Compound; Space group; Theory; Resistivity times mean free path along worst axis [×10⁻¹⁶ Ω m²]
TiNbMg6; P4/mmm; ML-r2SCAN meta-GGA; 34.5
BiLi2O4; I4/mmm; ML-r2SCAN meta-GGA; 80
Fe3Ni4Sb; R-3m; ML-r2SCAN meta-GGA; 14.4
Mg4Pt9In24; P-1; ML-r2SCAN meta-GGA; 30.1
ScRh3Ru4; P63/m; ML-r2SCAN meta-GGA; 14.7
Sr2Pd3NiSi4; P-4m2; ML-r2SCAN meta-GGA; 31.9
Nb2V3Si3; Amm2; ML-r2SCAN meta-GGA; 29.3
Sc3Al12Zn; P4/mmm; ML-r2SCAN meta-GGA; 23.1
Y2Mg2Tc3Ge10; I-4; ML-r2SCAN meta-GGA; 62
Ce2Rh2Ga; P-1; ML-r2SCAN meta-GGA; 39.4
Zr6RuZn5; Cmmm; ML-r2SCAN meta-GGA; 70
Ti3Mn3FeCo7Ni4Pt3; P-3m1; ML-r2SCAN meta-GGA; 33.6
Rh6CoY; C2/m; ML-r2SCAN meta-GGA; 18.3
La2VRh3As4; P-4m2; ML-r2SCAN meta-GGA; 97
LaCu4Sn2; Cmmm; ML-r2SCAN meta-GGA; 16.0
Ta6Ga3Co18Mo2Rh; P31m; ML-r2SCAN meta-GGA; 47.5
Sc5O4; R-3m; ML-r2SCAN meta-GGA; 27.2
SrYCo2Ge4; Amm2; ML-r2SCAN meta-GGA; 44.6
Y7TaTl7V3In14Te36; P-3m1; ML-r2SCAN+rVV10; 489
La3Rh4Al2; C2/m; ML-r2SCAN meta-GGA; 30.0
Cr3Pt12Al; P4/mmm; ML-r2SCAN meta-GGA; 12.5
Zr4Fe6CoAl; P-1; ML-r2SCAN meta-GGA; 28.2
SrPdZnGe2; I-4m2; ML-r2SCAN meta-GGA; 16.6
Ti4VFeCu2; I4mm; ML-r2SCAN meta-GGA; 24.5